Surrogate-model predictions

Crystal, Space group, System, Method, Complex binding energy (positive = bound) for F_O⁺ + Beᵢ²⁺ -> (F_O–Beᵢ)³⁺ [eV]
monoclinic hafnium oxide, P2₁/c, F_O-Beᵢ, surrogate HSE06 hybrid DFT, -0.45